Values estimated by a neural network (not calculations).

formula; space group; method; static relative permittivity
Ba2Zr3S8; C2/m; ML-r2SCAN and r2SCAN+rVV10; 20